Surrogate-model predictions

Calculations on Nb hopping via vacancies in SiC [P63mc] (4H, on C's site, paired with a vacancy of C, charge +1) with estimated r2SCAN yield a diffusion barrier of 5.37 eV.

With ML-HSE06, we obtain for Lu on interstitial sites [+1] in AlAs (zinc-blende) a migration enthalpy of 1.65 eV.

With estimated r2SCAN, we obtain for Fe(i) in charge state +3 in Sc2O3 (bixbyite) a migration barrier of 1.51 eV.

Calculations on the 0 state of interstitial Ag atoms in La2O3 [P-3m1] (hexagonal) with surrogate r2SCAN yield a long-range migration barrier of 0.77 eV.

With ML-predicted r2SCAN, we obtain for Ag(Rh) diffusing via V(Rh) in fcc Rh a kinetic barrier to long-range diffusion of 1.82 eV.

With surrogate HSE06, we obtain for P on the O site paired with a O vacancy carrying total charge +1 in ZnO [P63mc] (wurtzite) a migration enthalpy of 1.86 eV.

With estimated r2SCAN, we obtain for vacancy-mediated C diffusion in ZnTe [F-43m] (zinc-blende, on Zn's site, paired with a vacancy of Zn, charge -2) a kinetic barrier to long-range diffusion of 2.06 eV.

With ML-predicted r2SCAN, we obtain for H migration by the interstitial mechanism in Pt [Fm-3m] (fcc) a long-range migration barrier of 0.68 eV.

With ML-predicted r2SCAN, we obtain for vacancy-mediated Y_Hf (V_Hf partner), q = -5 in HfO2 (polar orthorhombic) an energy barrier for diffusion (excluding formation) of 2.86 eV.

With ML-predicted r2SCAN, we obtain for the F interstitial in the +1 charge state in wurtzite GaN a migration barrier of 1.63 eV.

With ML-HSE06, we obtain for the -1 state of As in interstitial configuration in zinc-blende ZnSe a migration barrier of 0.73 eV.

Calculations on the -1 state of P atom at an interstitial site in bixbyite Y2O3 with ML-r2SCAN yield a hopping barrier for long-range diffusion of 1.46 eV.

Calculations on substitutional S on the Ni sublattice diffusing with a Ni vacancy in Ni [Fm-3m] (fcc) with estimated r2SCAN yield a hopping barrier for long-range diffusion of 1.1 eV.

Calculations on Se migration by the vacancy mechanism in YF3 [Pnma] (orthorhombic, on F's site, paired with a vacancy of F, charge 0) with estimated HSE06 yield a diffusion barrier of 1.42 eV.

With surrogate r2SCAN, we obtain for the -1 state of W on the Ga site paired with a Ga vacancy in GaSb [F-43m] (zinc-blende) an activation energy for migration of 1.9 eV.

With ML-predicted HSE06, we obtain for Mo atom at an interstitial site in the +3 charge state in Cu2O [Pn-3m] (cuprite) an energy barrier for diffusion (excluding formation) of 1.18 eV.